Approximate values from a learned model for real and hypothetical materials (not first-principles results).

Q: What does ML-r2SCAN, quasi-harmonic to first order give for ZnCa2O4 (I41/amd)?
A: The mean linear thermal expansion at 300 K by r2SCAN is 11.2 10⁻⁶/K.